Estimates for ideal, clean interfaces

| formula | functional | remark | result |
|---|---|---|---|
| Pm3̄m FeNi₃(100)/P4/mmm CoPt(001) interface | ML-predicted r2SCAN+rVV10 | - | interface separation energy 4.81 J/m² |
| P6₃/mmc AuSn(101̄1)/P2/c MgWO₄(110) interface | ML-predicted r2SCAN+rVV10 | this method failed a lab check: work of separation | interface separation energy 0.41 J/m² |
| Fdd2 Ag₂O₃(010)/I4₁/amd TiO₂(112) interface | ML-predicted r2SCAN+rVV10 | - | interface separation energy 1.4 J/m² |
| P6/mmm ThNi₂(0001)/Pm3̄m Sr₃SnO(110) interface | ML-predicted r2SCAN+rVV10 | - | interface separation energy 1.9 J/m² |
| Fm3̄m HfC(100)/Fm3̄m Al(100) interface | ML-predicted r2SCAN+rVV10 | - | interface separation energy 2.23 J/m² |
| P6₃/mmc Cd(0001)/P6₃22 Ni₃N(0001) interface | ML-predicted r2SCAN+rVV10 | - | interface separation energy 2.69 J/m² |
| F-43m CuI(100) on I4/mmm Ba2ZrO4(001) | ML-predicted r2SCAN+rVV10 | - | interface separation energy 0.77 J/m² |
| R3̄m Bi(011̄2)/P4₂/mnm IrO₂(100) interface | ML-predicted r2SCAN+rVV10 | - | interface separation energy 1.58 J/m² |
| F-43m GaP(110) on C2/m Gd3BiO3(20-1) | ML-predicted r2SCAN+rVV10 | - | interface separation energy 1.48 J/m² |
| Fm3̄m K₂O(110)/I4̄2d CuGaS₂(110) interface | ML-predicted r2SCAN+rVV10 | - | interface separation energy 1.36 J/m² |
| I4/mmm TiAl3(001) on Fd-3m LiGa(100) | ML-predicted r2SCAN+rVV10 | - | interface separation energy 2.13 J/m² |
| I4/mcm Mo₂B(001)/I4/mcm Cr₅B₃(101) interface | ML-predicted r2SCAN+rVV10 | - | interface separation energy 6.16 J/m² |
| V(110) on V₂C(110) (ζ-Fe2N structure) | ML-predicted r2SCAN+rVV10 | this method has passed no lab check, and failed one on pairs that react | work of interfacial separation per unit area 4.95 J/m² |
| P6₃22 Ni₃N(0001)/Fd3̄m Ge(110) interface | ML-predicted r2SCAN+rVV10 | this method failed a lab check: work of separation | interface separation energy 3.3 J/m² |
| I4₁md NbP(101)/P4₂/mnm RuO₂(100) interface | ML-predicted r2SCAN+rVV10 | - | interface separation energy 3.76 J/m² |
| P4/mmm NbIr(101)/P3̄m1 Hf₂N₂S(0001) interface | ML-predicted r2SCAN+rVV10 | this method failed a lab check: work of separation | interface separation energy 2.5 J/m² |